CuSiW (P-62m), Vac_Cu^×, μ_Cu at the Cu-rich limit / ML-DFT-r2SCAN / defect formation energy 0.55 eV
Au2BaGa2Mg (P-3m1), Vac_Au^×, μ_Au at the Au-rich limit / ML-DFT-r2SCAN / defect formation energy 1.64 eV
Ca2MnO10PtSi2 (P2/c), Vac_O^×, μ_O at the O-rich limit / ML-DFT-r2SCAN / defect formation energy 1.83 eV
Rb3CuSe2 (R-3c), neutral Cu vacancy, Cu-rich / ML-r2SCAN+rVV10 / defect formation energy 1.04 eV
barium dysprosium niobate (P21/c), Vac_O^×, μ_O at the O-rich limit / ML-DFT-r2SCAN / defect formation energy 6.73 eV
C6Nb5V (C2/m), Va_Nb^×, μ_Nb at the Nb-rich limit / ML-DFT-r2SCAN / defect formation energy 4.02 eV
Pt8Cu2Sb (C2/m), neutral Cu vacancy, Cu-rich / ML-DFT-r2SCAN / defect formation energy 0.92 eV
MnPtTeO6 (P-31c), neutral O vacancy, O-rich / ML-r2SCAN+U / defect formation energy 2.90 eV
niobium pentoxide (Pbam), Vac_O^×, μ_O at the O-rich limit / ML-DFT-r2SCAN / defect formation energy 4.45 eV
AsHf12Li24Sb23 (P31m), Vac_Sb^×, μ_Sb at the Sb-rich limit / ML-DFT-r2SCAN / defect formation energy 2.93 eV
potassium cadmium fluoride (Pm-3m), Vac_Cd^×, μ_Cd at the Cd-rich limit / ML-r2SCAN+U / defect formation energy 7.74 eV
BCr7N8 (P2/m), Vac_N^×, μ_N at the N-rich limit / ML-DFT-r2SCAN / defect formation energy 1.50 eV
Ba8Lu3HfNb4O24 (Pm-3m), neutral O vacancy, O-rich / ML-DFT-r2SCAN / defect formation energy 6.66 eV
Fe2Pd7 (Fmmm), neutral Fe vacancy, Fe-rich / ML-DFT-r2SCAN / defect formation energy 1.60 eV
cadmium silicon arsenide (I-42d), Vac_As^×, μ_As at the As-rich limit / ML-r2SCAN+rVV10 / defect formation energy 2.64 eV
BiSCN (P-1), neutral Bi vacancy, Bi-rich / ML-DFT-r2SCAN / defect formation energy 1.94 eV
Bi4Cu2Mg4Pd3 (Pmm2), Vac_Pd^×, μ_Pd at the Pd-rich limit / ML-DFT-r2SCAN / defect formation energy 0.90 eV
AuLu3O6 (P-1), Vac_O^×, μ_O at the O-rich limit / ML-DFT-r2SCAN / defect formation energy 2.69 eV
Ag4In (P213), Vac_Ag^×, μ_Ag at the Ag-rich limit / ML-DFT-r2SCAN / defect formation energy 0.42 eV
Ir2LaP2 (P4/nmm), Vac_La^×, μ_La at the La-rich limit / ML-DFT-r2SCAN / defect formation energy 4.70 eV
Ge3N2Th3Ti (Pmmn), Vac_N^×, μ_N at the N-rich limit / ML-DFT-r2SCAN / defect formation energy 3.72 eV
Ga2NbZr2 (P4/mbm), Vac_Ga^×, μ_Ga at the Ga-rich limit / ML-DFT-r2SCAN / defect formation energy 3.24 eV
InPS3Zn3 (R3m), Vac_Zn^×, μ_Zn at the Zn-rich limit / ML-r2SCAN+rVV10 / defect formation energy 3.17 eV
AuCr2Gd (Cmcm), Vac_Au^×, μ_Au at the Au-rich limit / ML-DFT-r2SCAN / defect formation energy 2.47 eV
HfLaNi2 (P4/mmm), Vac_La^×, μ_La at the La-rich limit / ML-DFT-r2SCAN / defect formation energy 1.81 eV
C2TiZr2 (C2/m), Vac_C^×, μ_C at the C-rich limit / ML-DFT-r2SCAN / defect formation energy 2.54 eV
TaSbO5 (P21/c), neutral Ta vacancy, Ta-rich / ML-DFT-r2SCAN / defect formation energy 16.31 eV
BaIrP (P213), Vac_Ba^×, μ_Ba at the Ba-rich limit / ML-DFT-r2SCAN / defect formation energy 3.33 eV
AgPd6Sc5 (Immm), Vac_Pd^×, μ_Pd at the Pd-rich limit / ML-DFT-r2SCAN / defect formation energy 1.86 eV
AlLa2O6Rh (Pmc21), Vac_O^×, μ_O at the O-rich limit / ML-DFT-r2SCAN / defect formation energy 3.90 eV
Ni7Rh (Fm-3m), Vac_Ni^×, μ_Ni at the Ni-rich limit / ML-DFT-r2SCAN / defect formation energy 1.39 eV
lithium nickel silicate (Pmn21), Vac_O^×, μ_O at the O-rich limit / ML-r2SCAN+U / defect formation energy 5.77 eV